{"compound": "BaPuO3", "space_group": "P3m1", "method": "ML-r2SCAN", "E_coh [eV/atom]": 6.10}
{"compound": "cubic AgNi₅S₈", "space_group": "No. 216", "method": "ML-r2SCAN", "Debye temp. [K]": 349}
{"compound": "hexagonal LaZn₃P₃", "space_group": "No. 176", "method": "ML-r2SCAN", "ratio of bulk to shear moduli (K/G)": 2.01}
{"compound": "MgZnTe2", "space_group": "I-42d", "method": "ML-r2SCAN+rVV10", "me* (∥ ab) [m0]": 0.164}